| Formula | Symmetry | System | Functional | Remark | Result |
|---|---|---|---|---|---|
| ScKTeSe | P2/c, No. 13 | N substituting for Se (NSe) | ML-HSE06 | further charges may be stable | ε(0/-) − Ev 0.1 eV |
| Sr(001)/Zr-terminated Zr2SnC(0001) (211 MAX type) | - | - | ML-r2SCAN+rVV10 | this method failed a lab check | work of separation (WoS) 1.7 J m⁻² |
| amorphous Al0.52Ti0.4P0.08O1.78 | - | - | ML-r2SCAN+rVV10 | a learned potential made the glass | per-atom formation energy -3.2 eV atom⁻¹ |
| RhBiNi6Tl4SO8 | Pnma, No. 62 | - | ML-r²SCAN | - | K0 58 GPa |
| InxGa1−xAs (x = 0.4375)–In0.5Ga0.5As0.9375P0.0625 heterointerface, coherently strained to (001)-oriented InP | - | - | ML-HSE06 with spin–orbit coupling | this method failed a lab check | valence band lineup (In0.4375Ga0.5625As measured from In0.5Ga0.5As0.9375P0.0625) 0.0 eV |
| ErN2C2 | P4/mbm | - | ML-r²SCAN | - | K0 135 GPa |
| Pd(001)/HfO2(210) (polar orthorhombic hafnia structure) | - | - | ML-r2SCAN+rVV10 with HSE06 band edges | - | electron injection barrier 3.3 eV |
| GaCaMnF6 | P312, No. 149 | - | ML-HSE06 | - | estimated Eg 5.1 eV |